Estimates, from a fitted model

For each compound: ML-estimated modulus of compression [GPa]; ML-estimated linear thermal expansion coefficient [ppm/K]; ML-estimated melting point [K]
Mg₂TlF₅ = 57 17 1105
Na₃WO₃Cl₃ = 26.6 30 832
Ho₃.₆Ca₁.₄Ge₄ = 75 13 1903
Ba₂.₈₅Mn₀.₁₅MoNbO₈.₅ = 88 11 1720
Cr4Au2O15 = 22.6 19 646
TiAsO₄ = 78 10 1270
LaTi₂ = 59 8 1364
Ir₀.₇₂Re₀.₂₈ = 363 5.5 2866
KCuBr₃ = 15.2 30 674
Zn₀.₉₆Cu₀.₀₃La₀.₀₀₄₉Pb₀.₀₀₅₁CO₃ = 124 12 1135
CrBi₃O₆ = 70 12 1417
Rb₈Cd₂Tc₃F₂₄ = 35.5 24 941
LaP3F12 = 15.2 24 428
NaRu₅O₈ = 204 9 1546
ZnCo = 147 15 1321
dicobalt triselenide (space group R3̄m, #166) = 88 13 1177
CaZnO₃ (space group P6₃mc, #186) = 110 12 1429
Pd₀.₃Ru₀.₇ (space group P6₃/mmc, #194) = 267 8 1990
Fe(BrO3)3 (space group P63) = 33.9 23 580
Pd₀.₅Te₂Au₀.₅ = 52 13 943
K₅NiHO₄ = 34.2 26 974
Ga₀.₅₃₉Ta₀.₀₅Nb₂.₉₅Br₄ = 37.2 20 1103
Tl2CoC2O6 = 53 20 931
ReRuCoAl = 255 9 1913
titanium monohydride = 119 11 1387
Ba0.92Ni4Sb1.06Sn10.94 = 79 15 1042
LiSc₀.₉₉Cr₀.₀₁SiO₄ = 129 8 1836
Tb6ScBr3O18 = 106 14 1588
Li₃Eu₂Fe₂As₇Ni₃ = 61 17 1214
Mn₀.₉₈Rh₀.₀₂O₂ = 197 6.8 1767
C₀.₇₉₂NbSb₀.₀₈₈ (space group Fm3̄m, #225) = 240 7.6 2853
Ba2Mn3O8 (space group C2/m) = 114 9 1760